Estimates, from a fitted model

# ML-estimated volume per atom [Å³]; ML-estimated Young's modulus E [GPa]
Se3F2, 21.6, 21.6
Sr2BeGe2O7, 13.74, 119
Y4Ir3O9Cl6, 17.05, 78
PbCdB2, 15.96, 79
H5C5BrYF, 12.71, 19.8
SrCdAs4O12, 13.31, 94
GaIn2Ni, 18.83, 103
SrPd3Si, 18.10, 105
CdBi4Se8, 27.7, 46.2
C6O2AgIBr4 [#33], 22.0, 13.2
Ag3As, 17.70, 65
RhSF, 14.85, 91
CaSn3Al [#107], 27.0, 47.5
EuMg3Sb4O12, 13.45, 132
K2IrNBr5O, 28.2, 16.9
K0.9Na0.1FeS2O8, 13.56, 64